Estimated by a model fitted to DFT

compound  functional  remark  work of separation [J/m²]
tetragonal HfO<sub>2</sub>(100)/InI(010) stack  ML-predicted r2SCAN+rVV10  -  0.58
TaN(10-10) [P-62m]/YbHg(110) stack  ML-predicted r2SCAN+rVV10  -  3.51
YCu<sub>5</sub>(11-21)/LaZn(111) stack  ML-predicted r2SCAN+rVV10  -  2.53
TiGe<sub>2</sub>(010)/B<sub>13</sub>C<sub>2</sub>(0001) stack  ML-predicted r2SCAN+rVV10  -  2.83
Al(001)/Mo-terminated A15-type Mo<sub>3</sub>Si(001) stack  ML-predicted r2SCAN+rVV10  this method has passed no lab check, and failed one on pairs that react  3.81
GdNbO<sub>4</sub>(010)/Ca<sub>2</sub>ZnN<sub>2</sub>(110) stack  ML-predicted r2SCAN+rVV10  -  0.67
LaGa<sub>2</sub>(10-11)/BaF<sub>2</sub>(111) stack  ML-predicted r2SCAN+rVV10  this method failed a lab check: work of separation  0.59
Ta<sub>4</sub>AlC<sub>3</sub>(0001)/SrSn<sub>2</sub>As<sub>2</sub>(0001) stack  ML-predicted r2SCAN+rVV10  -  1.75